formula & space group & theory & electron effective mass [electron masses] \\
\hline
Cs2TlPaTe4 & P2/m & ML-r²SCAN+rVV10 & 8 \\
monoclinic Cs$_2$CaScGaSnCl$_8$ & P2$_1$/m, No. 11 & ML-r²SCAN+rVV10 & 2.2 \\
tetragonal Cu$_2$InAsSe$_4$ & I$\bar{4}$, No. 82 & ML-r²SCAN & 0.4 \\
rhombohedral Li$_8$PtO$_6$ (lithium platinum oxide) & R$\bar{3}$, No. 148 & ML-r²SCAN & 4 \\